Estimated by a model fitted to DFT

- diamond cubic Si (Fd-3m), interstitial C next to interstitial Si: ML-hybrid DFT (HSE06) binding energy of the complex ((C$_{\mathrm{i}}$–Si$_{\mathrm{i}}$)[+1] from C$_{\mathrm{i}}$[0] + Si$_{\mathrm{i}}$[+1], positive means attraction) 3.22 eV
- 4H-SiC, pair made of a substitutional hafnium impurity at the carbon site and a substitutional phosphorus impurity at the carbon site: ML-predicted hybrid DFT (HSE06) binding energy of the complex (neutral pair from neutral constituents, positive means attraction) 0.01 eV
- wurtzite GaN (#186), pair made of a substitutional calcium impurity at the gallium site and a substitutional nickel impurity at the gallium site: estimated hybrid DFT (HSE06) binding energy of the complex (neutral pair from neutral constituents, positive means attraction) 0.66 eV
- diamond-cubic Ge (#227), pair made of a substitutional tantalum atom and interstitial hydrogen: ML-estimated hybrid DFT (HSE06) binding energy of the complex ((Ta$_{\mathrm{Ge}}$–H$_{\mathrm{i}}$)[0] from Ta$_{\mathrm{Ge}}$[+1] + H$_{\mathrm{i}}$[-1], positive means attraction) 1 eV
- ferroelectric orthorhombic HfO$_{2}$, pair made of a substitutional tungsten impurity at the hafnium site and interstitial chromium: ML-hybrid DFT (HSE06) binding energy of the complex ((W$_{\mathrm{Hf}}$–Cr$_{\mathrm{i}}$)[-1] from W$_{\mathrm{Hf}}$[-1] + Cr$_{\mathrm{i}}$[0], positive means attraction) 1.07 eV
- C-type Sc$_{2}$O$_{3}$, pair made of a substitutional zirconium impurity at the scandium site and interstitial chromium: ML-predicted hybrid DFT (HSE06) binding energy of the complex ((Zr$_{\mathrm{Sc}}$–Cr$_{\mathrm{i}}$)[+4] from Zr$_{\mathrm{Sc}}$[+1] + Cr$_{\mathrm{i}}$[+3], positive means attraction) -0.75 eV
- rhombohedral perovskite AlLaO$_{3}$, pair made of a substitutional silver impurity at the aluminum site and a substitutional hafnium impurity at the lanthanum site: surrogate hybrid DFT (HSE06) binding energy of the complex ((Ag$_{\mathrm{Al}}$–Hf$_{\mathrm{La}}$)[+1] from Ag$_{\mathrm{Al}}$[0] + Hf$_{\mathrm{La}}$[+1], positive means attraction) 0.52 eV
- hexagonal BN, pair made of a substitutional tantalum impurity at the boron site and a substitutional zirconium impurity at the boron site: surrogate hybrid DFT (HSE06) binding energy of the complex (E$_{F}$ = E$_{v}$ + E$_{g}$/2, positive means attraction) 0.71 eV
- monoclinic ZrO$_{2}$ (#14), pair made of a substitutional hafnium impurity at the zirconium site and a substitutional tungsten impurity at the zirconium site: ML-predicted hybrid DFT (HSE06) binding energy of the complex ((Hf$_{\mathrm{Zr}}$–W$_{\mathrm{Zr}}$)[+2] from Hf$_{\mathrm{Zr}}$[0] + W$_{\mathrm{Zr}}$[+2], positive means attraction) 0.05 eV
- cubic ZnSe, pair made of a substitutional strontium impurity at the zinc site and interstitial copper: surrogate hybrid DFT (HSE06) (remark: shallow levels aren't counted) ε(+1/-1) − E$_{v}$ 2.33 eV
- GaAs (#216), beryllium interstitial migration, zinc-blende, net charge 0: surrogate hybrid DFT (HSE06) migration barrier 0.89 eV
- low quartz (SiO$_{2}$), pair made of a substitutional phosphorus impurity at the silicon site and interstitial carbon: ML-predicted hybrid DFT (HSE06) (remark: shallow levels aren't counted) ε(+3/+2) − E$_{v}$ 1 eV